Within ML-DFT (r2SCAN), Nd4Re2O11 (P42/n) is found to have an effective mass of electrons of 5.6 mₑ. NpO2Br (P2_1/m, No. 11) was studied in ML-r²SCAN+rVV10, where its effective mass of electrons equals 8.0 mₑ. Within ML-r²SCAN+rVV10, ThAgRbSe3 (Cmcm, No. 63) is found to have an effective mass of electrons of 1.18 mₑ. NiLi2RbO2 (I4/mmm, No. 139) was studied in ML-DFT (r2SCAN), where its effective mass of electrons equals 12.6 mₑ.